Estimated by a model fitted to DFT

According to ML-HSE06, La on Be's site next to a vacancy of Be in wurtzite BeO has an equilibrium binding energy at mid-gap of 2.18 eV. According to ML-HSE06, the nearest-neighbour pair of an interstitial Co atom and interstitial K in diamond-cubic Ge (Fd-3m) has a pair binding energy at total charge +2 of -0.17 eV. According to ML-predicted HSE06, a single K interstitial with an extra Na atom between lattice sites as its nearest neighbour in alpha-quartz SiO2 has a Fermi-level-dependent binding energy at mid-gap of -0.96 eV. At the ML-HSE06 level, a complex of B at a Sr site and Ga replacing an O atom in tetragonal SrTiO3 (I4/mcm) shows a pair binding energy at total charge +2 of 1.81 eV. At the ML-estimated HSE06 level, O substituting for Ga adjacent to the F_O substitutional defect in beta-Ga2O3 shows a binding energy (positive if they attract) (between neutral defects) of 2.94 eV. According to ML-HSE06, a single Mn atom replacing Sc paired with one Mg atom in place of a host Sc atom at nearest-neighbour distance in cubic Sc2O3 has a binding energy (positive if they attract) (Mg_Sc(-1) + Mn_Sc(+2) → Mg_Sc–Mn_Sc(+1)) of 0.7 eV. According to ML-HSE06, N on O's site next to a vacancy of O in fluorite CeO2 (remark: shallow levels aren't counted) has a transition level above valence band (+8/+7) of 0.14 eV. According to ML-predicted HSE06, a complex of C substituting for As and a N_i interstitial in ZB GaAs (remark: shallow levels aren't counted) has a ε(-1/-2) − E_V of 1.18 eV. According to ML-estimated HSE06, an extra, interstitial oxygen atom beside an extra, interstitial carbon atom in diamond (C) (remark: shallow levels aren't counted) has a ε(0/-1) − E_V of 3.89 eV. According to ML-predicted HSE06, a pair made of vanadium at an interstitial site and Li at an interstitial site in hexagonal boron nitride has a binding energy of the complex (Li_i^{+1} + vanadium_i^{0} → (Li_i-vanadium_i)^{+1}, > 0 is attractive) of 1.08 eV. According to surrogate r2SCAN, Ni on Si moving with a neighbouring V_Si in fluorite-type CoSi2 has a diffusion barrier of 1.71 eV. At the estimated r2SCAN level, B on W moving with a neighbouring V_W in W (Im-3m) (bcc) shows a migration enthalpy of 1.82 eV. According to ML-predicted HSE06, a complex of C replacing a Hf atom and a H interstitial in HfZrO4 (Pc) (an ordered alloy) has an equilibrium binding energy at the host's own trapped hole's level of 0.48 eV. At the ML-HSE06 level, the nearest-neighbour configuration of one Sc atom in place of a host Cd atom and W on the Cd sublattice in zinc-blende CdTe (F-43m) (remark: shallow levels aren't counted) shows a location of ε(+2/+1) above the valence band edge of 0.73 eV. At the ML-HSE06 level, tellurium at a phosphorus site paired with an extra, interstitial lithium atom in zinc-blende GaP shows a binding energy (positive if they attract) (between neutral defects) of -0.2 eV. According to surrogate HSE06, Al on Hf's site next to Lu on Hf's site in monoclinic HfO2 has a binding energy with the Fermi level at the conduction band's bottom of -0.01 eV.